# Learned estimates of DFT results for materials that may not exist (not simulated directly)

ML-r²SCAN predicts that amorphous Ti33As12Sb9Te46 (remark: a learned potential made the glass) has a static dielectric constant of 25.0.